* monoclinic Co2Si4O11 in C2/c, monoclinic: ML-r2SCAN+U energy of the lowest non-ferromagnetic order relative to the ferromagnetic state -9 meV per magnetic atom
* tetragonal Cu24RhTi3V4Se32 in I-42m, tetragonal: ML-DFT (r2SCAN) energy of the lowest non-ferromagnetic order relative to the ferromagnetic state 1 meV per magnetic atom
* monoclinic YMgFeO4 in C2/m, monoclinic: ML-DFT (r2SCAN) energy of the lowest non-ferromagnetic order relative to the ferromagnetic state -142 meV per magnetic atom
* MoIn3Cu8Sb12 in P1: ML-r2SCAN+rVV10 energy of the lowest non-ferromagnetic order relative to the ferromagnetic state -4 meV per magnetic atom
* triclinic Sb2Mn3O6 in P-1, triclinic: ML-DFT (r2SCAN) energy of the lowest non-ferromagnetic order relative to the ferromagnetic state -51 meV per magnetic atom
* hexagonal Cr6BaBi5 in P-62m, hexagonal: ML-r2SCAN+rVV10 energy of the lowest non-ferromagnetic order relative to the ferromagnetic state -85 meV per magnetic atom
* TaRe7S8Se8I32 in P1: ML-HSE06+D3 energy of the lowest non-ferromagnetic order relative to the ferromagnetic state -3 meV per magnetic atom
* hexagonal CuPtPb in P6_3/mmc, hexagonal: ML-DFT (r2SCAN) energy of the lowest non-ferromagnetic order relative to the ferromagnetic state -1 meV per magnetic atom